Output of a DFT surrogate (not first-principles results).

Calculations on RuFeB (Pnma) with ML-r2SCAN yield an estimated band gap E_g of 0.00 eV.

Calculations on a Cu (111)/tetragonal zirconia-type ZrO₂ (101) stack with ML-r2SCAN+rVV10 with HSE06 band edges yield a Schottky barrier to the conduction band of 1.67 eV.

Calculations on P4/mbm Mo3B2(110) on Fm-3m SrS(100) with ML-r2SCAN+rVV10 with HSE06 band edges (remark: this method failed a lab check) yield a Schottky barrier to the conduction band of 0.53 eV.

Calculations on F at the O position in PbCO₃ (Pnma) with ML-HSE06 (remark: further charges may be stable) yield a (+/0) donor level above the valence band of 3.18 eV.